Properties predicted by machine learning:

compound & space group & case & functional & remark & acceptor level (-/0) above E$_v$ [eV] \\
\hline
Y$_3$ScGe$_2$Te$_6$S$_2$ & C2/m, #12 & Ge vacancy (V$_{Ge}$) & ML-HSE06 & further charges may be stable & 0.04 \\